crystal & symmetry & case & functional & RPBE adsorption energy of CO [eV] \\
\hline
cubic Pd8Au7Ni3 & F-43m & (331) facet & ML-RPBE & -1.39 \\